Output of a DFT surrogate for real and hypothetical materials.

ML-r²SCAN predicts that Mg3In8Ru15Pt4N (No. 7) has an average linear thermal expansivity at T = 300 K of 9 ppm/K.

ML-r²SCAN, quasi-harmonic to first order gives Ca5Lu3AsO12 (No. 82) a direction-averaged linear expansion coefficient αL(300 K) computed with the r2SCAN functional of 10 ppm/K.